Surrogate-model predictions for possibly hypothetical materials (not simulated directly):

amorphous SiO2/HfO2 with an oxide layer of 75% Dy and 25% Lu by ML-DFT-r2SCAN (remark: a learned potential made the glass; this method failed a lab check; the HfO2 is largely crystalline) -> threshold voltage shift ΔVth -0.346 V